# Output of a DFT surrogate for known or invented materials (not first-principles results)

Formula & Functional & Shortest interatomic distance across the interface [Å] \\
\hline
orthorhombic scandium digermanide (021)/tetragonal zinc tin arsenide (100) interface & ML-r²SCAN+rVV10 & 2.41 \\
orthorhombic strontium pyrotantalate (010)/orthorhombic strontium hafnate (001) interface & ML-r²SCAN+rVV10 & 2.34 \\
cubic barium fluoride (111)/rhombohedral Ba$_{2}$BiSbO$_{6}$(0001) interface & ML-r²SCAN+rVV10 & 2.58 \\
cubic neodymium hexaboride (111)/cubic sodium(100) interface & ML-r²SCAN+rVV10 & 2.62 \\
tetragonal Nb$_{4}$O$_{5}$(100)/gallium selenide (0001) [P$\bar{6}$m2] interface & ML-r²SCAN+rVV10 & 2.60 \\
cubic gallium antimonide (110)/orthorhombic AlInN$_{2}$(100) [wurtzite (11-20)] interface & ML-r²SCAN+rVV10 & 1.91 \\
Pm-3m LaZn(110) on C2/c ZnSiO3(100) & ML-r²SCAN+rVV10 & 2.31 \\
tetragonal Cu$_{2}$ZnGeTe$_{4}$(001)/orthorhombic strontium hafnate (010) interface & ML-r²SCAN+rVV10 & 1.87 \\
cubic SmRh(111)/cubic hafnium nitride (100) interface & ML-r²SCAN+rVV10 & 2.16 \\
cubic gallium antimonide (110)/cubic sodium sulfide (111) interface & ML-r²SCAN+rVV10 & 3.01 \\
P6/mmm SrAg5(10-10) on Cmcm NbB(010), fit 3 & ML-r²SCAN+rVV10 & 2.62 \\
hexagonal MgMoN$_{2}$(0001)/monoclinic bismuth vanadate (11$\bar{1}$) interface & ML-r²SCAN+rVV10 & 1.93 \\
Ge$_{4}$As$_{2}$Se$_{7}$(0001) [R$\bar{3}$m]/hexagonal molybdenum diselenide (0001) interface & ML-r²SCAN+rVV10 & 3.63 \\
tetragonal diiron boride (101)/orthorhombic Rb$_{2}$PtS$_{2}$(011) interface, coincidence cell 2 & ML-r²SCAN+rVV10 & 2.29 \\
hexagonal titanium(0001)/cubic barium zirconate (100) interface & ML-r²SCAN+rVV10 & 2.04 \\
cubic carbon(100)/trigonal calcium magnesium nitride (0001) interface & ML-r²SCAN+rVV10 & 1.56 \\